Learned estimates of DFT results for possibly hypothetical materials (not first-principles results):

ML-r²SCAN+U run on B2FeGaMg2O8 (P2221) finished: energy of formation = -2.6 eV per atom
ML-r²SCAN+rVV10 run on BaCa4Se5 (I4/m), (101) surface finished: surface energy = 0.7 J/m²
ML-r²SCAN with HSE06 band edges run on Be2O20S2TeY6 (Cm), vacancy on the Te sublattice (V_Te), under the most favorable growth conditions for the defect (remark: further charges may be stable) finished: formation energy with Fermi level in mid gap = 2.5 eV
ML-r2SCAN run on Bi3GaHf2 (P-4m2) finished: estimated band gap = 0.0 eV